AlV2ScB4(01-18) surface (space group R3m) | ML-r2SCAN | vacuum work function: 4.01 eV
amorphous As87Sr13 oxide | ML-r²SCAN+rVV10 (remark: a learned potential made the glass) | ΔE_form: -1.68 eV per atom
Pd2Nb4NdNO7 (space group Pmmm) | ML-r2SCAN | intraband plasma frequency: 3.08 eV
Ho3Se2S (space group P4/nmm) | ML-r²SCAN+rVV10 | intraband plasma frequency: 5.63 eV
PbCa2Ge3O9 (space group P-1) | ML-r2SCAN | κ_L (avg., isotopically pure, 300 K, r2SCAN-BTE): 1.59 W/m·K
AlP(111)A with a HfMo2(100) overlayer | ML-r²SCAN+rVV10 with HSE06 band edges (remark: this method failed a lab check) | barrier height Φ_Bn: 0.63 eV
FeMn3Po4 (space group I-42m) | ML-r2SCAN | bulk modulus: 30.0 GPa
In0.9375Al0.0625As0.875Sb0.125/AlAs0.3125Sb0.6875 on Al0.5Ga0.5Sb(001) | ML-HSE06 + spin-orbit coupling (remark: this method failed a lab check) | ΔE_v (In0.9375Al0.0625As0.875Sb0.125 relative to AlAs0.3125Sb0.6875): 0.00 eV
SiSb2Mo3S12 (space group Pccn) | ML-r²SCAN+rVV10 | shear elastic modulus: 20.3 GPa
amorphous Zr61Ti29Sc10 oxide | ML-r²SCAN+rVV10 (remark: a learned potential made the glass) | dens.: 4.96 g/cc
amorphous Si56Sr44 oxynitride with 21% N | ML-r2SCAN (remark: a learned potential made the glass) | energy of formation per atom: -2.71 eV per atom
SrSi7P10 (space group P1), (010) surface, from the bulk band edges | ML-r²SCAN+rVV10 | VBM depth below vacuum: 5.21 eV
BiCaN(111) surface (space group Pbcm) | ML-r2SCAN | vacuum work function: 3.52 eV
PbHgCdO3 (space group P-4) | ML-r2SCAN (remark: without LO-TO splitting) | highest-frequency Γ mode without LO–TO splitting: 600 cm-1
CuPd3La2As4 (space group P-4m2) | ML-r2SCAN | ΔH_f: -0.93 eV per atom
SiAsS (space group Immm) | ML-r²SCAN+rVV10, without spin-orbit coupling, averaged at 300 K, over all directions | average effective mass of holes: 0.87 m₀
Ca2SrN2(11-22) surface (space group P-3c1), from the bulk band edges | ML-HSE06 | VBM depth below vacuum: 2.63 eV
NiAl(110) on Li-ended LiAlO2(101) (γ-LiAlO2 structure) | ML-r²SCAN+rVV10 with HSE06 band edges | barrier height Φ_Bn: 2.56 eV
Mg2TeSe (space group P-4m2) | ML-r2SCAN | r2SCAN electronic dielectric constant: 4.67
Mg5Sc2Zn4Ni2Au (space group P-1) | ML-r2SCAN | ΔH_f: -0.29 eV per atom
Rh4Er5Ge10 (space group P4/mbm) | ML-r2SCAN (remark: 4f levels left out) | estimated band-gap energy: 0.00 eV
PdZnF6 (space group P-31c), at 300 K | ML-r2SCAN | lattice thermal conductivity κ_l in the absence of isotopic disorder: 5.7 W/m·K
Tl4Si5O12 (space group C2/c), thallium antisite on the oxygen site | ML-HSE06 (remark: further charges may be stable) | (0/-) acceptor level above the valence band: 3.08 eV
TiS(101) surface (space group Pnma) | ML-r2SCAN | r²SCAN adsorption energy of H: -1.08 eV
KLaTe2(11-20) with a Cr3C2(100) overlayer | ML-r²SCAN+rVV10 with HSE06 band edges (remark: this method failed a lab check) | barrier height Φ_Bn: 0.46 eV
Al2Se3 (space group Cc), F on Se's site | ML-HSE06 (remark: further charges may be stable) | (0/-) acceptor level above the valence band: 2.02 eV
amorphous Ge23Sb5Se69Te3 | ML-r²SCAN with HSE06's shift (remark: a learned potential made the glass; this method failed a lab check) | estimated Tauc bandgap E_g: 1.63 eV
Al0.625Ga0.375As/In0.625Ga0.375P on GaAs0.1875P0.8125(110) | ML-HSE06 + spin-orbit coupling (remark: this method failed a lab check) | ΔE_v (Al0.625Ga0.375As relative to In0.625Ga0.375P): 0.07 eV
PdSr3As2 (space group Pnma), hydrogen interstitial defect | an ML model of the study of a defect (r²SCAN+rVV10, against HSE06's band edges) (remark: further charges may be stable) | energy of formation of the defect with the Fermi energy at the gap centre, in the growth limit that favours it: 0.54 eV
ZnSiO3 (space group P-31c) | ML-r2SCAN | ΔH_f: -2.38 eV per atom
GaWCu3 (space group I4/mmm) | ML-r2SCAN | intraband plasma frequency: 5.14 eV
AgSnGe(112) surface (space group Pnma) | ML-r2SCAN | vacuum work function: 4.37 eV